Approximate values from a learned model for possibly hypothetical materials (not simulated directly):

compound, space group, method, permittivity at 633 nm (ε2)
Al4Mo2Y, I4/mmm, ML-r2SCAN, 17.4
ZnNiIr2, P4mm, ML-r2SCAN, 35.0